These calculated values have been blurred a little, so none is exact

{"formula": "rock-salt MgO", "case": "fluorine–titanium complex (F_O–Ti_Mg)", "xc": "approximate HSE", "binding energy (positive if they attract) (Fermi level at the valence band's top) [eV]": -1.55}
{"formula": "ZnGaInO₄", "sg": "P2/m, No. 10", "case": "lithium–lithium complex (Li_Zn–Li_Zn), an ordered alloy", "xc": "approximate HSE", "remark": "the host may rearrange around Li_Zn–Li_Zn(+1); a lower state of Li_Zn–Li_Zn(+1) may be missing", "binding energy (positive if they attract) (Li_Zn(0) + Li_Zn(+1) → Li_Zn–Li_Zn(+1)) [eV]": 0.06}
{"formula": "m-ZrO₂", "case": "aluminum–carbon complex (Al_Zr–C_O)", "xc": "approximate HSE", "transition level above valence band (+2/+1) [eV]": 3.14}
{"formula": "wurtzite GaN", "sg": "P63mc", "case": "C on N's site next to Cd on Ga's site", "xc": "approximate HSE", "transition level above valence band (+2/-1) [eV]": 0.26}